ML estimates for possibly hypothetical materials (not simulated directly).

- AsSiO (Pbca): ML-r²SCAN effective mass of a hole (m*_h) 1.03 m_e
- Ti32Ge7B28Se5NO7 (P63/mmc): ML-r²SCAN ρ(300 K) 61 μΩ-cm
- InP/AlAsSb (Sb content 87.5%) interface grown on GaP₀.₅₆₂₅Sb₀.₄₃₇₅(001): ML-HSE06 with spin–orbit coupling (remark: this method failed a lab check) ΔE_c (second layer relative to the first layer) 0.34 eV
- amorphous Cu₃₅Sn₆₅ (mass density 2.579 g cm⁻³): ML-r²SCAN+rVV10 (remark: a learned potential made the glass) per-atom formation energy 0.24 eV atom⁻¹
- amorphous Bi₀.₄₃Si₀.₃₉Al₀.₁₈O₁.₆₉₅: ML-r²SCAN+rVV10 (remark: a learned potential made the glass) E-modulus 62 GPa
- Be₅Ta₉Pa₃P₈N₆ (R-3m, rhombohedral), (01-12) facet: ML-r²SCAN energy of oxygen adsorption with the regularized-restored SCAN (r²SCAN) functional -2.18 eV
- Sn₃O₂I₂ (Pnma, orthorhombic), H interstitial: an ML model of the study of a defect (r²SCAN+rVV10, against HSE06's band edges) (remark: further charges may be stable) formation energy of the defect with the Fermi level at mid-gap, under growth conditions that favour it 1.30 eV
- CuCaBaSi₃ (Fmmm, orthorhombic): ML-r²SCAN plasma frequency 1.52 eV